Surrogate-model predictions

Formula, Space group, System, Theory, Remark, Result
hafnon (HfSiO4), -, iron–phosphorus defect pair (Fe_i–P_Si), surrogate HSE06, shallow levels aren't counted, E(+2/+1) - E_VBM 3.53 eV
ZnO, -, nickel–lithium defect pair (Ni_Zn–Li_Zn), estimated HSE06, -, "binding energy Eb (positive means attraction) for n-type limit, EF = Ec 0.05 eV"
anatase TiO2, "I4_1/amd, tetragonal", "vacancy-mediated calcium diffusion on the titanium sublattice, q = -6", surrogate r²SCAN, -, migration barrier 2.29 eV
α-quartz SiO2, "P3_221, trigonal", sodium–vacancy defect pair (Na_i–Vac_O), ML-estimated HSE06, -, binding energy Eb (positive means attraction) for neutral pair from neutral constituents 1.35 eV